These calculated values have been blurred a little, so none is exact

Formula; Symmetry; System; Theory; Remark; Result
β-gallium oxide; C2/m, No. 12; Ca–C defect pair (Ca_Ga–C_O); approximate HSE06; the host may rearrange around C_O–Ca_Ga(+1); transition level below conduction band (+1/0) 1.24 eV
bixbyite scandium oxide; Ia-3, No. 206; migration of the Pt interstitial, doubly positive; approximate HSE06; -; migration barrier (in all three dimensions) 1.25 eV
AlN (aluminum nitride); -; vacancy–Si defect pair (V_N–Si_Al); approximate HSE06; Si_Al–v_N(+4) may not be converged; transition level above valence band (+4/+2) 0.72 eV
ordered Hf0.5Zr0.5O2; Pc, No. 7; H–Sc defect pair (H_i–Sc_Hf), ordered alloy structure; approximate HSE06; -; binding energy (positive if they attract) (Fermi level at mid-gap) 0.51 eV
baddeleyite (zirconia); -; H–Cl defect pair (H_i–Cl_O); approximate HSE06; -; binding energy (positive if they attract) (Cl_O(0) + H_i(-1) → Cl_O–H_i(-1)) 0.52 eV
monoclinic hafnium oxide; P21/c, No. 14; Lu–La defect pair (Lu_Hf–La_Hf); approximate HSE06; the host may rearrange around La_Hf–Lu_Hf(0); transition level above valence band (0/-2) 1.26 eV
MgO; Fm-3m; Sc on Mg's site next to a vacancy of Mg; approximate HSE06; -; binding energy (positive if they attract) (between neutral defects) 5.94 eV
bulk 2H-tungsten disulfide; P63/mmc, No. 194; migration of the Mg interstitial, doubly positive; approximate r²SCAN; -; migration barrier (within the (0 0 1) plane) 1.27 eV